Within an ML model of a dielectric-dependent hybrid + spin-orbit coupling, K0.5Na0.5Ta0.75Nb0.25O3/LaScO3 (substrate: LaScO3(001)) (remark: this method failed a lab check) is found to have a valence band offset E_v(K0.5Na0.5Ta0.75Nb0.25O3) − E_v(LaScO3) of 0.14 eV.
NaNbO3/Sr0.5Pb0.5Hf0.5Ti0.5O3 (substrate: NdGaO3(001)) was studied in an ML model of a dielectric-dependent hybrid + spin-orbit coupling (remark: this method failed a lab check), where its valence band offset E_v(NaNbO3) − E_v(Sr0.5Pb0.5Hf0.5Ti0.5O3) equals -1.29 eV.